# Approximate values from a learned model for possibly hypothetical materials

- β-Al$_{1.25}$In$_{0.5}$Ga$_{0.25}$O$_{3}$–β-Al$_{1.5}$In$_{0.25}$Ga$_{0.25}$O$_{3}$ heterointerface grown on β-Al$_{0.5}$In$_{0.25}$Ga$_{1.25}$O$_{3}$(−201): an ML model of a dielectric-dependent hybrid with spin–orbit coupling (remark: this method failed a lab check) electron barrier from the first layer into the second 0.33 eV
- AgNbO3/PbTi0.25Ge0.75O3 on LaScO3(001): an ML model of a dielectric-dependent hybrid with spin–orbit coupling (remark: this method failed a lab check) electron barrier from the first layer into the second 0.34 eV